formula	theory	remark	result
a-Sb₂₁Te₇₉	ML-HSE06	a learned potential made the glass	predicted gap without tail states 1.06 eV
amorphous Si13Ga7Se80	ML-HSE06	a learned potential made the glass	predicted gap without tail states 2.22 eV
a-Ga₁₀As₄₆Sb₄₄	ML-r2SCAN+D3	a learned potential made the glass	predicted gap without tail states 1.17 eV
amorphous Sb29Ge9Te58S4	ML-r2SCAN+D3	a learned potential made the glass	predicted gap without tail states 1.00 eV
a-(SiO₂)₀.₉₂₅(Y₂O₃)₀.₀₇₅	ML-r2SCAN	a learned potential made the glass	predicted gap with tail states 4.92 eV
a-Ge₁₀Si₁₃Sb₆Te₃₅Se₃₆	ML-r2SCAN+D3	a learned potential made the glass	predicted gap without tail states 1.37 eV
a-Ge₉As₃₉Se₅₂	ML-HSE06	a learned potential made the glass	predicted gap without tail states 2.16 eV
amorphous Se86La14 oxynitride with 40% N	ML-r2SCAN	a learned potential made the glass	predicted gap with tail states 2.29 eV
a-Si₂₃Sb₃Te₄₁S₃₃	ML-r2SCAN+D3	a learned potential made the glass	predicted gap without tail states 1.58 eV
a-(SiO₂)₀.₆(MgO)₀.₃₂(TiO₂)₀.₀₈	ML-r2SCAN	a learned potential made the glass	predicted gap with tail states 3.22 eV
a-Si₀.₄₂Sr₀.₂₉Y₀.₂₉O₁.₄₀₆N₀.₁₀₆	ML-HSE06	a learned potential made the glass	predicted gap with tail states 4.71 eV
a-Ga₀.₈₂Mg₀.₁₈O₀.₇₉₅N₀.₄₁	ML-HSE06	a learned potential made the glass	predicted gap with tail states 3.15 eV
a-Ge₀.₈₄Y₀.₁₁La₀.₀₅O₁.₅₉₄N₀.₂₁₇	ML-HSE06	a learned potential made the glass	predicted gap with tail states 4.02 eV
a-(SiO₂)₀.₈₈₃(La₂O₃)₀.₀₆₇(Y₂O₃)₀.₀₅	ML-HSE06	a learned potential made the glass	predicted gap with tail states 5.90 eV
a-(MgO)₀.₆₃₃(Al₂O₃)₀.₂₆₆(SrO)₀.₀₆₃(SiO₂)₀.₀₃₈	ML-r2SCAN	a learned potential made the glass	predicted gap with tail states 3.71 eV
amorphous La43Ga34Al23 oxide	ML-HSE06	a learned potential made the glass	predicted gap with tail states 4.89 eV
amorphous La76Si24 oxynitride with 10% N	ML-r2SCAN	a learned potential made the glass	predicted gap with tail states 3.37 eV
a-Si₀.₉₆Sc₀.₀₄O₁.₁₃₉N₀.₅₆₁	ML-HSE06	a learned potential made the glass	predicted gap with tail states 4.38 eV
a-Ge₁₆Te₆₃Se₁₆S₅	ML-r2SCAN+D3	a learned potential made the glass	predicted gap without tail states 1.07 eV
a-Ta₀.₅₄Si₀.₄₁Ti₀.₀₅O₁.₉₄₆N₀.₂₁₆	ML-r2SCAN	a learned potential made the glass	predicted gap with tail states 2.96 eV
a-Ga₀.₉₃Al₀.₀₇O₁.₃₆₉N₀.₀₈₇	ML-HSE06	a learned potential made the glass	predicted gap with tail states 3.80 eV
a-(Al₂O₃)₀.₃₅₁(SiO₂)₀.₄₃₃(Y₂O₃)₀.₁₄₂(TiO₂)₀.₀₇₅	ML-r2SCAN	a learned potential made the glass	predicted gap with tail states 3.55 eV
a-(SiO₂)₀.₇₆₅(Y₂O₃)₀.₁₉₁(La₂O₃)₀.₀₄₃	ML-r2SCAN	a learned potential made the glass	predicted gap with tail states 4.63 eV
a-Ge₀.₅₄Sr₀.₄₁Y₀.₀₅O₀.₇₈₂N₀.₅₂₂	ML-HSE06	a learned potential made the glass	predicted gap with tail states 3.38 eV
amorphous Al47As35Sr18 oxide	ML-r2SCAN	a learned potential made the glass	predicted gap with tail states 3.79 eV
a-Ga₇Ge₁₄Te₂₇Se₅₂	ML-HSE06	a learned potential made the glass	predicted gap without tail states 1.75 eV
amorphous Si47Sr26Al27 oxynitride with 8% N	ML-r2SCAN	a learned potential made the glass	predicted gap with tail states 3.76 eV
a-Al₁₃As₂₉Te₃₄Se₂₄	ML-r2SCAN+D3	a learned potential made the glass	predicted gap without tail states 1.26 eV
amorphous Ge9S91	ML-r2SCAN+D3	a learned potential made the glass	predicted gap without tail states 2.50 eV
a-Ga₇As₄Te₅₂S₃₇	ML-HSE06	a learned potential made the glass	predicted gap without tail states 1.41 eV
amorphous Si57Ta28Al15 oxide	ML-HSE06	a learned potential made the glass	predicted gap with tail states 4.97 eV
a-(SiO₂)₀.₈₅₁(La₂O₃)₀.₁₂₁(Al₂O₃)₀.₀₂₉	ML-r2SCAN	a learned potential made the glass	predicted gap with tail states 4.50 eV